MoNiZn4(001) surface (No. 51) | ML-RPBE | N adsorption energy (RPBE): -0.11 eV
NiV2Cl6 (No. 148) | ML-r²SCAN+U+rVV10 | conduction-band effective mass: 13.4 m0
Y0.5Bi0.5InO3/BaTiO3 on NdScO3(001) | an ML model of a dielectric-dependent hybrid + SOC (remark: this method failed a lab check) | barrier height for holes going from Y0.5Bi0.5InO3 to BaTiO3: 0.57 eV
CaS(100) [Fm-3m] grown on BaSi2O5(100) [Pnma] | ML-r²SCAN+rVV10 with HSE06 band edges | barrier height for holes going from CaS to BaSi2O5: 2.66 eV
Ge2SiAs3 (No. 12), indium-on-arsenic substitution, at the chemical potential limit most favorable to the defect | ML-r²SCAN+rVV10 with HSE06 band edges (remark: further charges may be stable) | formation energy (E_F = E_g/2): 1.58 eV
Au2Pb2Te3 (C2/c), (021) surface | ML-r²SCAN+rVV10 | surface energy γ: 0.41 J m⁻²
crystalline VSrC2 on amorphous ZrO2 | ML-DFT-r2SCAN (remark: a learned potential made the glass; this method failed a lab check) | effective work function (EWF): 3.56 eV
β-Al0.25In0.5Ga1.25O3/β-Al0.75In0.25GaO3 on β-Al0.75Ga1.25O3(001) | an ML model of a dielectric-dependent hybrid + SOC (remark: this method failed a lab check) | barrier height for holes going from β-Al0.25In0.5Ga1.25O3 to β-Al0.75In0.25GaO3: 0.25 eV
Pu (No. 229), isolated Ga solute atom | ML-DFT-r2SCAN | solution energy relative to the elemental solute: -0.89 eV
Ta5ZnC4 (No. 194) | ML-DFT-PBEsol | shear modulus of elasticity: 154 GPa
K3Y(PO4)2 (No. 164) | ML-DFT-HSE06 | predicted E_g: 6.76 eV
Y2SbPbSe2 (No. 225) | ML-r²SCAN+rVV10 | formation enthalpy: -1.43 eV per atom
Sr4AlGe3 (No. 25) | ML-DFT-r2SCAN | predicted E_g: 0.00 eV
monolayer PtSe2 on PtTe | ML-r²SCAN+rVV10 | rigid work of separation: 0.35 J m⁻²
Nb3Sb2Se5 (No. 217) | ML-DFT-r2SCAN | B_0: 108 GPa
56.2TeO2-35.7SiO2-8.1P2O5 glass (mol%) | ML-r²SCAN+rVV10 (remark: a learned potential made the glass) | energy of formation: -1.85 eV per atom
MoSSe monolayer (S side down)/Cu3Au(111) | ML-r²SCAN+rVV10 | rigid work of separation: 0.85 J m⁻²
amorphous Hf98Nb2 oxide | ML-DFT-r2SCAN (remark: a learned potential made the glass) | dielectric constant κ (static): 19.5
Ba9Al8ZnSiAs16 (No. 15), arsenic interstitial | ML-DFT-HSE06 (remark: further charges may be stable) | (1-/0) defect level above the top of the valence band: 0.64 eV
Ru (No. 166), isolated Pd solute atom | ML-r²SCAN+rVV10 | solution energy relative to the elemental solute: 0.67 eV
As12Sb20Te63S5 glass | an ML model of a learned potential | mass density (ρ): 5.76 g/cm3
Fr3CaMn2F9 (No. 164) | ML-r²SCAN+U | conduction-band effective mass: 0.42 m0
Zr4InSn7(001) surface (No. 119) | ML-DFT-r2SCAN | surface energy γ: 0.96 J m⁻²
CuInO2 (No. 194), indium vacancy, at the chemical potential limit most favorable to the defect | ML-r²SCAN with HSE06 band edges (remark: further charges may be stable) | formation energy (E_F = E_g/2): 4.31 eV
ThNCl (P4/nmm) | ML-r²SCAN+rVV10 | conduction-band effective mass: 0.67 m0
monolayer SnSe on TaC(100) | ML-r²SCAN+rVV10 | rigid work of separation: 0.85 J m⁻²
AlGaN2(10-10) contacted by ScGa3 | ML-r²SCAN with HSE06 band edges (remark: this method failed a lab check) | electron injection barrier: 1.58 eV
Mg3PoTe2 (Imm2) | ML-r²SCAN+rVV10 | isotopically pure average lattice thermal conductivity at 300 K (r2SCAN, BTE): 7.9 W/mK
BP(001) contacted by NbGa3 | ML-r²SCAN with HSE06 band edges (remark: this method failed a lab check) | electron injection barrier: 1.06 eV
amorphous Ge32Se55Sb13 | ML-r²SCAN+rVV10 (remark: a learned potential made the glass) | mass density (ρ): 4.73 g/cm3
TiMoC2 (No. 194) | ML-DFT-HSE06 | predicted E_g: 0.00 eV
InAs1−xPx (x = 0.25)/ZnSe1−xTex (x = 0.3125) heterojunction on a (110) InP substrate | ML-HSE06 + SOC (remark: this method failed a lab check) | barrier height for holes going from InAs0.75P0.25 to ZnSe0.6875Te0.3125: 0.54 eV